# Surrogate-model predictions for known or invented materials (not first-principles results)

BaBi3WSeIO7 in Pmn21 was studied in ML-DFT-r2SCAN, where its bulk modulus equals 47 GPa. Pt2IrGe4 in No. 12 was studied in ML-DFT-r2SCAN, where its bulk modulus equals 149 GPa. VZnAgO4 in No. 82 was studied in ML-DFT-r2SCAN, where its bulk modulus equals 62 GPa. Within ML-DFT-r2SCAN, Pd29Zn7Na21 in No. 59 is found to have a bulk modulus of 62 GPa. Within ML-DFT-r2SCAN, Pd4ZrMg3Sb4 in No. 187 is found to have a bulk modulus of 99 GPa. Zr2Nb3Be14 in R-3m was studied in ML-DFT-r2SCAN, where its bulk modulus equals 141 GPa. Within ML-DFT-r2SCAN, Ta27N28 in No. 164 is found to have a bulk modulus of 348 GPa. Mo9Hf2Se16 in No. 2 was studied in ML-DFT-PBEsol, where its bulk modulus equals 63 GPa. Within ML-r2SCAN+rVV10, neodymium oxyhydride (NdHO) in No. 129 is found to have a bulk modulus of 114 GPa. CeLaRb2Te4 in No. 10 was studied in ML-DFT-r2SCAN, where its bulk modulus equals 26 GPa. ZnRh4Y3 in No. 123 was studied in ML-DFT-r2SCAN, where its bulk modulus equals 129 GPa. Within ML-DFT-r2SCAN, AlIn2Sc5 in No. 140 is found to have a bulk modulus of 69 GPa.